# Properties predicted by machine learning for real and hypothetical materials (not first-principles results)

According to ML-r2SCAN meta-GGA, ClCuO3SmSr (#129) (temp. 300 K) has a heat-carrier mean free path (median) of 6.3 nm.
According to ML-r2SCAN meta-GGA, Ca6O8Pt (#225) (temp. 300 K) has a heat-carrier mean free path (median) of 67 nm.
According to ML-r2SCAN meta-GGA, AgGeLu (#216) (temp. 300 K) has a heat-carrier mean free path (median) of 85 nm.
According to ML-r2SCAN meta-GGA, H8KN4Y (#15) (temp. 300 K) has a heat-carrier mean free path (median) of 8.3 nm.